amorphous Ga38As8Se54 was studied in ML-r2SCAN+D3 (remark: a learned potential made the glass), where its ΔE_form equals -0.54 eV per atom.
Within ML-r2SCAN+D3, amorphous S0.74Ga0.26 (remark: a learned potential made the glass) is found to have a ΔE_form of -0.33 eV per atom.